crystal & theory & remark & predicted Tauc bandgap E$_{g}$ [eV] \\
\hline
a-Al$_{2}$O$_{3}$-HfO$_{2}$-BaO (molar ratio 37:34.2:28.8) & ML-r2SCAN with HSE06's shift & a learned potential made the glass; this method failed a lab check & 5.7 \\
a-HfO$_{2}$-ZnO-SiO$_{2}$ (molar ratio 82:11:7) & ML-r2SCAN with HSE06's shift & a learned potential made the glass; this method failed a lab check & 5.4 \\
a-Te$_{68}$La$_{17}$Si$_{15}$ & ML-r2SCAN with HSE06's shift & a learned potential made the glass; this method failed a lab check & 1.2 \\
amorphous Ge72Zr28 oxide & ML-r2SCAN with HSE06's shift & a learned potential made the glass; this method failed a lab check & 5.1 \\
amorphous Nb38La31Bi24Si7 oxide & ML-r2SCAN with HSE06's shift & a learned potential made the glass; this method failed a lab check & 4.0 \\
a-Nb$_{0.95}$Mg$_{0.05}$O$_{2.11}$N$_{0.21}$ & ML-r2SCAN with HSE06's shift & a learned potential made the glass; this method failed a lab check & 3.7 \\
amorphous La32Sn24Te26S18 & ML-r2SCAN with HSE06's shift & a learned potential made the glass; this method failed a lab check & 1.4 \\
amorphous Ta57Hf23Si20 oxide & ML-r2SCAN with HSE06's shift & a learned potential made the glass; this method failed a lab check & 4.9 \\
amorphous Sn68Ti32 oxide & ML-r2SCAN with HSE06's shift & a learned potential made the glass; this method failed a lab check & 3.4 \\
a-Se$_{96}$As$_{4}$ & ML-r2SCAN with HSE06's shift & a learned potential made the glass; this method failed a lab check & 1.5 \\
a-Ta$_{2}$O$_{5}$-SiO$_{2}$-Al$_{2}$O$_{3}$ (molar ratio 34.5:59.2:6.3) & ML-r2SCAN with HSE06's shift & a learned potential made the glass; this method failed a lab check & 5.0 \\
a-ZrO$_{2}$-BaO (molar ratio 63:37) & ML-r2SCAN with HSE06's shift & a learned potential made the glass; this method failed a lab check & 5.2 \\
a-Te$_{91}$Ge$_{9}$ & ML-r2SCAN with HSE06's shift & a learned potential made the glass; this method failed a lab check & 0.5 \\
a-SiO$_{2}$-B$_{2}$O$_{3}$-Al$_{2}$O$_{3}$-TiO$_{2}$ (molar ratio 80.9:8.4:3.9:6.7) & ML-r2SCAN with HSE06's shift & a learned potential made the glass; this method failed a lab check & 5.0 \\
a-Si$_{0.9}$La$_{0.1}$O$_{1.52}$N$_{0.29}$ & ML-r2SCAN with HSE06's shift & a learned potential made the glass; this method failed a lab check & 5.7 \\
a-Lu$_{2}$O$_{3}$-SiO$_{2}$-Ga$_{2}$O$_{3}$ (molar ratio 31.3:50.7:17.9) & ML-r2SCAN with HSE06's shift & a learned potential made the glass; this method failed a lab check & 5.1 \\
a-Al$_{2}$O$_{3}$-HfO$_{2}$-GeO$_{2}$ (molar ratio 38.9:43.1:18.1) & ML-r2SCAN with HSE06's shift & a learned potential made the glass; this method failed a lab check & 5.5 \\
amorphous As35Te65 & ML-r2SCAN with HSE06's shift & a learned potential made the glass; this method failed a lab check & 0.7 \\
amorphous P19Ta54Ga27 & ML-r2SCAN with HSE06's shift & a learned potential made the glass; this method failed a lab check & 2.8 \\
a-SiO$_{2}$-B$_{2}$O$_{3}$-WO$_{3}$ (molar ratio 52.6:17:30.4) & ML-r2SCAN with HSE06's shift & a learned potential made the glass; this method failed a lab check & 4.6 \\
a-Se$_{49}$Te$_{35}$Bi$_{14}$In$_{2}$ & ML-r2SCAN with HSE06's shift & a learned potential made the glass; this method failed a lab check & 0.8 \\
a-S$_{69}$Si$_{18}$Te$_{13}$ & ML-r2SCAN with HSE06's shift & a learned potential made the glass; this method failed a lab check & 1.5 \\
a-Ge$_{33}$Sb$_{31}$S$_{24}$Si$_{12}$ & ML-r2SCAN with HSE06's shift & a learned potential made the glass; this method failed a lab check & 0.4 \\
amorphous Na61B17Nb15Zn7 oxide & ML-r2SCAN with HSE06's shift & a learned potential made the glass; this method failed a lab check & 4.5 \\